Surrogate-model predictions

Task: estimate the ML-predicted HSE06 result for the complex formed by germanium incorporated on the tin sublattice and a nitrogen interstitial (Ge_Sn–N_i) in rutile tin(IV) oxide (space group P4_2/mnm) (remark: shallow levels aren't counted).
Answer: (+1/0) donor level below the conduction band 0.78 eV

Task: estimate the ML-estimated HSE06 result for the complex formed by silver incorporated on the hafnium sublattice and a nickel interstitial (Ag_Hf–Ni_i) in hafnium(IV) oxide (HfO2) (space group Pca2_1) (remark: shallow levels aren't counted).
Answer: (0/−1) acceptor level below the conduction band 4.17 eV

Task: estimate the ML-estimated HSE06 result for the complex formed by lutetium incorporated on the yttrium sublattice and a nickel interstitial (Lu_Y–Ni_i) in cubic yttrium sesquioxide (remark: shallow levels aren't counted).
Answer: (0/−1) acceptor level below the conduction band 0.36 eV

Q: What does ML-predicted HSE06 give for Se on As's site next to Sn on Ga's site in zinc-blende GaAs (space group F-43m) (remark: shallow levels aren't counted)?
A: The (+2/0) transition level below the conduction band is 0.32 eV.